Neural-network predictions for materials that may not exist (not calculations).

crystal & space group & method & average linear thermal expansivity at T = 300 K [ppm/°C] \\
\hline
MnS (manganese sulfide) & Fm$\bar{3}$m & ML-r2SCAN & 15.1 \\